Values estimated by a neural network for possibly hypothetical materials.

With ML-r2SCAN, we obtain for monoclinic Pt₂Sr₂Ge in C2/c, No. 15 an interband ε2 at 0.75 eV of 26.9.
Calculations on cubic GaMo₂Ti in F-43m, No. 216 with ML-r2SCAN yield an interband ε2 at 0.75 eV of 45.6.
With ML-r2SCAN, we obtain for monoclinic ZnNi₂Ag₆ in C2/m, No. 12 an interband ε2 at 0.75 eV of 33.2.
With ML-r2SCAN, we obtain for orthorhombic Ni₃Sc in Pnma, No. 62 an interband ε2 at 0.75 eV of 61.